Estimates, from a fitted model

Each compound, then its ML-estimated volume per atom [Å³]
La21Ru8Sb7C12: 23
Cs3P: 43
I4/mmm MgRb2F4: 16.4
Sr5BH4N2O3F3: 13.8
Ca3Cr2O8 (calcium chromate(V)): 13.0
CsDy2Ag3S5: 24
monoclinic Cr2Cu2H2O9 (#15): 11.6
ZrH6Eu4N2Pd4: 13.7